Values estimated by a neural network for materials that may not exist (not simulated directly)

With ML-r2SCAN with HSE06 band edges, we obtain for a ScIr contact on Si (111), with Pd segregated at the interface (remark: this method failed a lab check) a φBn of 0.39 eV. With ML-r2SCAN with HSE06 band edges, we obtain for a MgAu contact on Ge (001) (remark: this method failed a lab check) a φBn of 0.55 eV. Calculations on a PdSi contact on AlN (0001) with ML-r2SCAN with HSE06 band edges (remark: this method failed a lab check) yield a φBn of 2.72 eV. With ML-r2SCAN with HSE06 band edges, we obtain for YIn3 on BP(110) (remark: this method failed a lab check) a φBn of 1.36 eV. Calculations on a PdCu₃ contact on GaN (0001) with ML-r2SCAN with HSE06 band edges (remark: this method failed a lab check) yield a φBn of 1.26 eV. Calculations on a ScNiSi contact on Si (110) with ML-r2SCAN with HSE06 band edges (remark: this method failed a lab check) yield a φBn of 0.34 eV. With ML-r2SCAN with HSE06 band edges, we obtain for a Ni₅Ga₃ contact on Si (001), with N segregated at the interface (remark: this method failed a lab check) a φBn of 0.58 eV. Calculations on a Ti₃Au contact on Si (001), with Er segregated at the interface with ML-r2SCAN with HSE06 band edges (remark: this method failed a lab check; 4f levels left out) yield a φBn of 0.23 eV.